Machine-learning estimates, not calculations

crystal, space group, case, theory, remark, result
wurtzite GaN, P63mc, single Be interstitial next to Si occupying one Ga site, estimated HSE06, shallow levels aren't counted, +3/+1 ionization level above the VBM 2.81 eV
monoclinic ZrO2, -, nearest-neighbour pair of a single Na interstitial and an interstitial F atom, ML-predicted HSE06, -, binding energy (positive if they attract) (F_i(0) + Na_i(+1) → F_i–Na_i(+1)) 0.45 eV
alpha-quartz SiO2, P3221, As on the Si sublattice and one Nb atom in place of a host Si atom on neighbouring sites, estimated HSE06, -, pair binding energy at total charge -1 1.12 eV
α-Al2O3, -, nearest-neighbour configuration of one Be atom in place of a host Al atom and the F-on-O substitution, surrogate HSE06, -, binding energy for E_F pinned at the conduction band's bottom 0.14 eV
2H-MoS2, P63/mmc, nearest-neighbor pair of interstitial O and Nb on the Mo site, ML-HSE06, -, binding energy evaluated at the valence band's top 0.08 eV
diamond cubic Si, Fd-3m, extra Ni atom between lattice sites and the Pt-on-Si substitution on neighbouring sites, ML-HSE06, -, pair binding energy at total charge +1 0.39 eV
zinc-blende CdTe, -, Sc_Cd bound to a nearest-neighbour Cd vacancy in charge state -1, ML-predicted r2SCAN, -, migration barrier 1.19 eV
4H-SiC, P63mc, complex of Ga replacing a C atom and an O atom at an interstitial site, ML-predicted HSE06, -, charge-neutral pair binding energy 0.93 eV
monoclinic HfO2, P21/c, "nearest-neighbor pair of an iron interstitial and an extra, interstitial carbon atom", ML-predicted HSE06, shallow levels aren't counted, transition level for -3/-4 relative to the VBM 5.64 eV
zinc-blende AlAs, F-43m, Sn in place of one Al atom beside F in place of one As atom, ML-HSE06, shallow levels aren't counted, ε(+1/-1) above the valence band maximum 1.47 eV
Ga2O3, C2/m, "He interstitial carrying total charge +2, β-phase", estimated r2SCAN, -, activation energy for migration 0.7 eV
zinc-blende SiGe, F-43m, "Cu_i interstitial beside a vacant silicon site, an ordered alloy", ML-HSE06, -, binding energy for v_Si(-3) + Cu_i(+1) → v_Si–Cu_i(-2) 1.99 eV
wurtzite AlN, P63mc, O on N's site next to Ta on Al's site, ML-estimated HSE06, -, "complex binding energy, O_N(+1) + Ta_Al(+2) → O_N–Ta_Al(+3) -1.51 eV"
BN, F-43m, carbon in place of one nitrogen atom paired with tungsten on the boron site, surrogate HSE06, -, charge-neutral pair binding energy 4.87 eV
ZnO, P63mc, "Cr migration by the interstitial mechanism, wurtzite, charge +1", estimated r2SCAN, -, diffusion barrier 0.65 eV
"hafnon, HfSiO4", -, N-on-O substitution directly beside the Ti_Hf substitutional defect, ML-estimated HSE06, -, binding energy (positive if they attract) (N_O(-1) + Ti_Hf(0) → N_O–Ti_Hf(-1)) 0.47 eV
germanium, -, substitutional S on the Ge sublattice paired with a Cl interstitial, surrogate HSE06, -, binding energy with the Fermi level at the valence band's top 0.93 eV
zinc-blende ZnTe, -, C at a Zn site paired with a Li interstitial, ML-estimated HSE06, -, charge-neutral pair binding energy 1.1 eV
zinc-blende InP, -, substitutional Sc on the In site in the first coordination shell of interstitial F, estimated HSE06, -, association energy for Sc_In(0) + F_i(-1) → Sc_In–F_i(-1) 0.32 eV
WSe2, -, "Ta on interstitial sites with charge +2, bulk 2H", ML-predicted r2SCAN, -, migration enthalpy 1.63 eV
MgO, Fm-3m, magnesium on the oxygen site paired with substitutional titanium on the magnesium sublattice, surrogate HSE06, shallow levels aren't counted, energy of the +1/0 transition above the valence band top 3.95 eV
bixbyite In2O3, -, Ca on In's site next to Sr on In's site, ML-HSE06, shallow levels aren't counted, transition level above valence band (-1/-2) 1.39 eV
zinc-blende ZnSe, -, Au interstitial in charge state -1, ML-r2SCAN, -, migration enthalpy 0.75 eV
zinc-blende GaAs, F-43m, interstitial C atom directly beside In on the Ga sublattice, ML-estimated HSE06, shallow levels aren't counted, thermodynamic +1/0 level above the valence band 0.25 eV